Machine-learning estimates, not calculations

Q: What does ML-predicted DFT-HSE06 give for the Ca–Nb complex (Ca_W–Nb_W) in 2H-tungsten(IV) sulfide [P6₃/mmc, no. 194] (remark: shallow levels aren't counted)?
A: The (2−/3−) triple acceptor level below the conduction band is 0.23 eV.

Task: estimate the ML-predicted DFT-HSE06 result for the C–N complex (C_O–N_O) in cubic yttrium sesquioxide (remark: shallow levels aren't counted).
Answer: (+/0) donor level below the conduction band 1.87 eV

Q: What does ML-DFT-HSE06 give for the In–Mg complex (In_Hf–Mg_Hf) in zircon-type hafnium(IV) silicate (remark: shallow levels aren't counted)?
A: The (0/−) acceptor level below the conduction band is 6.47 eV.

Task: estimate the estimated DFT-HSE06 result for F on O's site next to interstitial Cr in alpha-Al2O3 [R-3c] (remark: shallow levels aren't counted).
Answer: (−/2−) double acceptor level below the conduction band 0.34 eV